Properties predicted by machine learning for materials that may not exist (not calculations).

[ML-r2SCAN] LaPdCuAs2 (space group I-4m2): Pugh's ratio B/G = 4.2
[ML-r2SCAN] Er2Ta3Nb3Ga12 (space group Pmm2): reflectance at the dip minimum = 47 %